Predictions of a model fitted to DFT for real and hypothetical materials (not simulated directly).

hexagonal intermetallic Zr₁₀Ti₃Zn₁₂Ga₂ (No. 174) / ML-r²SCAN / shear elastic modulus: 60 GPa
Ti15MoC16 (R-3m) / ML-r²SCAN / shear elastic modulus: 206 GPa